Ba3MgOs2O9 (space group P63/mmc), (0001) surface / ML-DFT (r2SCAN) / tensile surface stress averaged over directions: -0.79 N/m